Predictions of a model fitted to DFT for real and hypothetical materials (not first-principles results).

ML-r2SCAN+U, with HSE06's ε∞ run on Ba6Al6V9Co2O40 (P2/c) finished: εs = 12
ML-r2SCAN, with HSE06's ε∞ run on LaVO4 (I41/a) finished: εs = 17
ML-r2SCAN meta-GGA run on Sr3Ta2Si2O12 (P1) finished: εs = 22
ML-r2SCAN+rVV10 and HSE06 run on Cs2RuCl6 (Fm-3m) finished: εs = 5.1
ML-HSE06 hybrid DFT run on K2Er2NpTiO9 (Cmce) finished: εs = 16
ML-r2SCANh run on Zn3HfTi2N6 (Cc) finished: εs = 18
ML-r2SCAN and r2SCAN+rVV10 run on SrB2Se4 (Cccm) finished: εs = 8
ML-PBEsol+U run on CaAs2O4 (I41/a) finished: εs = 9